MnP4O5 (R-3m) by ML-r²SCAN+U -> estimated smallest valence-to-conduction band separation at the same k-point 2.91 eV
Ca2MnRh2 (Pmm2) by ML-r2SCAN -> net spin moment 0.001 μ_B/atom
CsRu(CN)3 (I-43m) by ML-r²SCAN+rVV10 shifted to the HSE06 gap -> refractive index extrapolated to infinite wavelength 2.04
LuTiNb8Ni2 (C2/m) by ML-r2SCAN -> maximum plasma frequency 3.70 eV
Sr4RhZn (C2/c) by ML-r2SCAN -> DOS at EF 0.604 per eV per atom
Ba2PdMoTe4 (P63/m) by ML-r2SCAN -> volume 34.3 Å³ per atom
K2BaYCrGaC12 (Pmmn) by ML-r2SCAN -> DOS at EF 0.136 per eV per atom
Hf2GeSi (P21/m) by ML-r2SCAN -> luminous transmittance of a 10 nm thick film 26.1 %